These notes report only estimates from a machine-learned model of what the named methods would give, not calculations or measurements. Some random noise has been added.

System: the lithium-tantalum pair ($\mathrm{Li_{Si}}$–$\mathrm{Ta_{Si}}$) in Si-I; functional: ML-HSE06 hybrid DFT; binding energy (neutral defects, positive means attraction): about 3.4 eV.
With exchange and correlation described by ML-r2SCAN+rVV10, the relaxed work of separation (impurity left on the energetically preferred surface) for the interface between Cd(0001) and YTaO$_{4}$($\bar{1}$11) containing 6.5 atoms of B per square nanometre (remark: this method failed a lab check: a work of adhesion's change between two substrates) is about 0.6 J/m².
For the vacancy-centred AsS3V cluster in Ge, the total binding energy (fully separated minus clustered, neutral charge states throughout) at the ML-HSE06 hybrid DFT level of theory is about 7.9 eV.
Result for the interface between Al(111) and TaSi$_{2}$(11$\bar{2}$1) containing 5.2 atoms/nm² of C (remark: not checked against measurements), ML-r2SCAN meta-GGA level, relaxed separation work: 2.05 J/m².
ML-r2SCAN meta-GGA predicts the work of separation after relaxation for Pb(001) deposited over F impurities at 6.1e14 cm⁻² on TaSi$_{2}$(11$\bar{2}$1) (remark: not checked against measurements) to be about 0.4 J/m².
For the trap binding energy (last interstitial only, all species neutral, positive if trapped) of one vanadium atom in an interstitial position held at a vacancy with one Si on neighbouring lattice sites in Ge, ML-HSE06 hybrid DFT yields 4.02 eV.
Evaluating the binding energy (positive if they attract) (between neutral defects) for a pair made of the Ti interstitial and substitutional Au on the Ce site in fluorite ceric oxide with ML-HSE06 hybrid DFT gives 5.3 eV.
The ML-r2SCAN+rVV10 value of the work of adhesion (energy per area to part the interface into relaxed surfaces, leaving the impurity where the energy is lower) for Ag(111) on TiN(110) with a sheet density of 1.1e15 Cl atoms per cm² trapped beneath the film (remark: this method has passed no lab check, and failed one on pairs that react) is about 1.6 J/m².
Using ML-r2SCAN meta-GGA, we find that the dopant segregation energy for the Sn/Si(001) heterointerface hosting a single vanadium interstitial (remark: an idealized interface) is -0.85 eV.
